Predictions of a model fitted to DFT for possibly hypothetical materials (not calculations).

ML-r²SCAN with HSE06 band edges run on interface between Hf2Cu and 3C-SiC(110) (remark: this method failed a lab check) finished: n-type Schottky barrier = 0.38 eV
ML-r²SCAN+rVV10 with HSE06 band edges run on Cu3Sn(100)/barium fluoride (111) Schottky contact, coincidence cell 3 (remark: this method failed a lab check) finished: n-type Schottky barrier = 3.40 eV